Crystal & Space group & Functional & Static dielectric constant \\
\hline
AlInGa3Sb5 & R3m, No. 160 & ML-r2SCAN and r2SCAN+rVV10 & 15.6 \\